Estimates from a network trained on simulations for real and hypothetical materials (not simulated directly):

compound & symmetry & theory & absorption cross section per unit volume of a small sphere in water from 700 to 1350 nm [μm²/μm³] \\
\hline
Ba3Ag2 & P4/m & ML-DFT-r2SCAN & 7.53 \\
Al4PdLa5 & P4/mmm & ML-DFT-r2SCAN & 3.91 \\
In3GaAu2La3 & P-62m & ML-DFT-r2SCAN & 4.08 \\
Gd2Ni3Si2 & Pn-3 & ML-DFT-r2SCAN & 4.70 \\
RhGaCd & I4mm & ML-DFT-r2SCAN & 5.69 \\
Ca3Cu2Si3 & Cmcm & ML-DFT-r2SCAN & 7.33 \\
Y2Sc2Ba2Si & I4/mmm & ML-r2SCAN+rVV10 & 7.40 \\
Sr6Ti3Al3Ga4 & Cmcm & ML-DFT-r2SCAN & 5.53 \\